Machine-learning estimates, not calculations

Calculations on a film of Nb(111) on SrMg2N2(0001) with ML-estimated r2SCAN+rVV10 (remark: this method failed a lab check: work of separation) yield a W_sep of 2.19 J/m². Calculations on I4/mmm VNi3(001) on Pnma NiGe(001) with ML-estimated r2SCAN+rVV10 yield a W_sep of 3.74 J/m². Calculations on Pnma Pd3B(001) on Pbcn MgNb2O6(100) with ML-estimated r2SCAN+rVV10 (remark: this method failed a lab check: work of separation) yield a W_sep of 1.21 J/m². With ML-estimated r2SCAN+rVV10, we obtain for a film of Pt(100) on PbBrF(001) (remark: this method failed a lab check: work of separation) a W_sep of 0.81 J/m². With ML-estimated r2SCAN+rVV10, we obtain for a film of Cu2SnTe3(101) on Sn(101) a W_sep of 0.71 J/m². With ML-estimated r2SCAN+rVV10, we obtain for a film of Ni3P(110) on HgPo(110) a W_sep of 1.74 J/m². Calculations on a film of Al(111) on ScRh3(111) with ML-estimated r2SCAN+rVV10 yield a W_sep of 4.6 J/m². Calculations on a film of ZnSe(100) on SrN2O6(100) with ML-estimated r2SCAN+rVV10 yield a W_sep of 0.33 J/m². Calculations on Fm-3m TiN(100) on F-43m BN(100) with ML-estimated r2SCAN+rVV10 (remark: this method failed a lab check: work of separation) yield a W_sep of 2.01 J/m². With ML-estimated r2SCAN+rVV10, we obtain for I4/m Nb21S8(110) on Fm-3m Au(110) a W_sep of 3.97 J/m². With ML-estimated r2SCAN+rVV10, we obtain for a film of Dy(10-11) on SrSn(010) a W_sep of 1.11 J/m². Calculations on a film of ZrSi2(021) on SrNbO3(100) with ML-estimated r2SCAN+rVV10 yield a W_sep of 2.12 J/m². Calculations on Pm-3m TmIn3(100) on Fd-3m Si(111) with ML-estimated r2SCAN+rVV10 (remark: this method failed a lab check: work of separation) yield a W_sep of 2.35 J/m². With ML-estimated r2SCAN+rVV10, we obtain for a film of WSi2(110) on Ho2O2Se(0001) (remark: this method failed a lab check: work of separation) a W_sep of 1.37 J/m². With ML-estimated r2SCAN+rVV10, we obtain for a film of CuCl(100) on SrTiN2(001) a W_sep of 1.23 J/m². Calculations on a film of ZrTe(11-20) on V(110) with ML-estimated r2SCAN+rVV10 yield a W_sep of 2.83 J/m². Calculations on P213 FeSi(110) on F-43m CdTe(110) with ML-estimated r2SCAN+rVV10 yield a W_sep of 1.56 J/m². With ML-estimated r2SCAN+rVV10, we obtain for a film of Zr2Si(001) on CdTe(110) (remark: this method failed a lab check: work of separation) a W_sep of 2.05 J/m². With ML-estimated r2SCAN+rVV10, we obtain for P63/mmc AlTi4N3(0001) on Pm-3n Nb3Au(110) a W_sep of 4.47 J/m². With ML-estimated r2SCAN+rVV10, we obtain for a film of TiSi2(010) [Fddd] on La2O2S(0001) (remark: this method failed a lab check: work of separation) a W_sep of 1.15 J/m². With ML-estimated r2SCAN+rVV10, we obtain for I41md NbAs(103) on Immm V3B4(001) a W_sep of 3.6 J/m². With ML-estimated r2SCAN+rVV10, we obtain for a film of KTaO3(100) on KF(100) a W_sep of 0.33 J/m². Calculations on a film of Pm(0001) on ThNiSn(110) with ML-estimated r2SCAN+rVV10 (remark: this method failed a lab check: work of separation) yield a W_sep of 2.39 J/m². Calculations on a film of CrSi2(10-10) on FeSi(110) with ML-estimated r2SCAN+rVV10 yield a W_sep of 4.43 J/m². Calculations on a film of PmPo(100) on monoclinic BiVO4(010) with ML-estimated r2SCAN+rVV10 (remark: this method failed a lab check: work of separation) yield a W_sep of 1.4 J/m². Calculations on a film of Mg(10-10) on TaB2(10-12) with ML-estimated r2SCAN+rVV10 yield a W_sep of 2.28 J/m². With ML-estimated r2SCAN+rVV10, we obtain for a film of AgScSe2(0001) on InSe(0001) [P63/mmc] a W_sep of 0.56 J/m². With ML-estimated r2SCAN+rVV10, we obtain for a film of tetragonal YSi2(103) on Os(10-10) a W_sep of 3.93 J/m². With ML-estimated r2SCAN+rVV10, we obtain for Pm-3m YZn(110) on P-31c Ti6O(0001) a W_sep of 3.11 J/m². Calculations on a film of CrO2(100) on Cu2CdSiTe4(001) with ML-estimated r2SCAN+rVV10 (remark: this method failed a lab check: work of separation) yield a W_sep of 0.89 J/m². With ML-estimated r2SCAN+rVV10, we obtain for a film of In(101) on cubic PbTiO3(100) (remark: this method failed a lab check: work of separation) a W_sep of 0.66 J/m². With ML-estimated r2SCAN+rVV10, we obtain for a film of SrCaGe(001) on NiF2(100) a W_sep of 0.86 J/m².